The following values are all machine-learning estimates of the named functional's results, rather than calculations or measurements. Some random noise has been added.

Going by estimated r2SCAN+rVV10, the relaxed work of separation (impurity left on the energetically preferred surface) for a layer of NiAl(110) on a substrate of MgF2(110) with sulfur at an areal density of 11.4 nm^-2 sandwiched between them (remark: this method failed a lab check: a work of adhesion's change between two substrates) should be about 0.4 J m⁻².
Estimated E_bind (positive means attraction) for neutral defects for Ba on Si's site next to interstitial Hf in diamond cubic Si (Fd-3m) (estimated HSE06 hybrid DFT): 2.6 eV.
Estimated r2SCAN meta-GGA | carbon occupying one Si site at the Si(111) face beneath a layer of TaCr2 (remark: an idealized interface) | best-site segregation energy (interface minus semiconductor interior) | -0.31 eV
For reference, the estimated r2SCAN meta-GGA bulk-to-interface segregation energy for the manganese interstitial at an interface site in the HfRh3/Si(110) stack (remark: an idealized interface) is about -3.19 eV.
At the estimated HSE06 hybrid DFT level, the E$_{bind}$ (neutral defects, positive means attraction) for Au$_\text{i}$–Nb$_\text{i}$ in silicon-I is about 1.1 eV.
[estimated HSE06 hybrid DFT] The pairing energy (> 0 is attractive) for neutral pair from neutral constituents for a Cu substitutional on Hf complexed with a Hf vacancy in hafnia (#29) is 0.06 eV.
The table lists the estimated HSE06 hybrid DFT complex binding energy (positive = bound) for neutral defects for Li on Si's site next to Ni on Si's site in diamond cubic Si (Fd-3m) as 1.7 eV.
Estimated r2SCAN meta-GGA puts the interface segregation energy (lowest-energy interface site minus semiconductor bulk site) for an extra chlorine atom between lattice sites at the interface that Ge(110) forms with Ni3Ge (remark: an idealized interface) at -2.82 eV.
The interfacial work of separation (both surfaces relaxed, impurity retained by the one that binds it more strongly) for Sb(0001) in contact with W2C(111) across an interface containing oxygen at an areal density of 4.8 nm^-2 (remark: this method has passed no lab check, and failed one on pairs that react), according to estimated r2SCAN+rVV10, is about 0.7 J m⁻².
What does estimated r2SCAN meta-GGA give for the dopant segregation energy (best interface site relative to the semiconductor interior, negative if the interface is preferred) of the Na_i defect at an interface site in the Mo (bcc)/SiGe(110) stack (remark: an idealized interface)? about -1.8 eV.
In the estimated r2SCAN meta-GGA description of bismuth at a site normally held by Ge at the boundary between Ge(110) and a film of ZrZn (relaxed from COD 1540230) (remark: an idealized interface), the segregation energy (best interface site versus semiconductor bulk, negative values favour pile-up) is about -1.7 eV.
Using estimated r2SCAN meta-GGA, we find that the relaxed adhesion energy (work per area to split the interface, minimized over which surface keeps the impurity) for Au(111) in contact with TaSi2(10-11) across an interface containing sulfur at 1/3 monolayer coverage (remark: not checked against measurements) is 0.5 J m⁻².
Q: What is the estimated HSE06 hybrid DFT binding energy (cost of moving the two defects far apart, all species neutral) for one zinc atom adsorbed on the sheet and one zinc atom adsorbed on the sheet in adjacent positions in the single-layer WSe2 lattice? A: 1.6 eV.
